Output of a DFT surrogate for real and hypothetical materials.

CaYMgNbO6 (P21), (100) surface, from the bulk band edges by ML-HSE -> ionization energy 7.65 eV